# Output of a DFT surrogate for possibly hypothetical materials

ML-r2SCAN run on Ca₂LaAg (P4mm, no. 99) finished: stiffness matrix element C44 = 17.9 GPa
ML-r²SCAN+rVV10 run on CuCo₂F₈ (P1̄, no. 2) finished: stiffness matrix element C44 = 31.2 GPa
ML-r²SCAN+U run on Ra6Mn9Cu2SiF36 (P-1) finished: stiffness matrix element C44 = 23.5 GPa
ML-r²SCAN+rVV10 run on BaPt2SnSeS3 (P1) finished: stiffness matrix element C44 = 21.4 GPa
ML-r²SCAN+rVV10 run on CrTeO₄ (P2/m, no. 10) finished: stiffness matrix element C44 = 107.6 GPa
ML-r²SCAN+rVV10 run on Si(SeO₄)₂ (C2/c, no. 15) finished: stiffness matrix element C44 = 15.4 GPa
ML-r2SCAN run on InGa2Al (Pnnm) finished: stiffness matrix element C44 = 17.4 GPa
ML-r2SCAN run on GeSn(CO₃)₂ (R3̄, no. 148) finished: stiffness matrix element C44 = 17.8 GPa
ML-r2SCAN run on Ga4Zn5 (Cmmm) finished: stiffness matrix element C44 = 15.9 GPa
ML-r2SCAN run on Gd₃Lu₅TiO₁₄ (C2/m, no. 12) finished: stiffness matrix element C44 = 74.6 GPa
ML-r2SCAN run on TlBa₂SbO₆ (Fm3̄m, no. 225) finished: stiffness matrix element C44 = 70.9 GPa
ML-r2SCAN run on Sc₂CaAu₂ (P4/mbm, no. 127) finished: stiffness matrix element C44 = 25.2 GPa
ML-r2SCAN run on Ti₄Nb₈H₃Pt (Cmcm, no. 63) finished: stiffness matrix element C44 = 48.7 GPa
ML-r2SCAN run on Zr₂IrAsSb (P6₃/mmc, no. 194) finished: stiffness matrix element C44 = 62.2 GPa
ML-r2SCAN run on Mo₈Ir (I4/mmm, no. 139) finished: stiffness matrix element C44 = 115.3 GPa
ML-r2SCAN run on La₃Ho₄Ge₄ (Immm, no. 71) finished: stiffness matrix element C44 = 32.0 GPa
ML-r2SCAN run on Ti₂FeP₂ (P4/mbm, no. 127) finished: stiffness matrix element C44 = 130.3 GPa
ML-r²SCAN+rVV10 run on AsTeI (C222) finished: stiffness matrix element C44 = 9.8 GPa
ML-r2SCAN run on WNi₆Rh₅ (Cmmm, no. 65) finished: stiffness matrix element C44 = 157.9 GPa
ML-r2SCAN run on C₁₄H₁₆CoO₉ (P1̄, no. 2) finished: stiffness matrix element C44 = 13.1 GPa
ML-r²SCAN+rVV10 run on InHf₆N₃ (P2₁/m, no. 11) finished: stiffness matrix element C44 = 80.7 GPa
ML-r2SCAN run on Y4SeMn (F-43m) finished: stiffness matrix element C44 = 30.2 GPa
ML-r²SCAN+rVV10 run on NbBi₄Sb₆Te (Cm, no. 8) finished: stiffness matrix element C44 = 24.4 GPa
ML-r2SCAN run on Ti2IrBa (P-1) finished: stiffness matrix element C44 = 22.4 GPa